Estimates for ideal, clean interfaces

Ir(001) on NiGe(011) (MnP structure) by ML-estimated r²SCAN+rVV10 (remark: this method has passed no lab check, and failed one on pairs that react) → work of separation W_sep 3.8 J m-2